Estimated by a model fitted to DFT

compound & theory & work of separation [J/m²] \\
\hline
film of P6/mmm NbAu$_2$ (10$\bar{1}$0) on Pmmn CuTe (001) & ML-estimated r²SCAN+rVV10 & 2.11 \\
P-6m2 WC(11-20) on P4/mbm Nb3Si2(111) & ML-estimated r²SCAN+rVV10 & 4.58 \\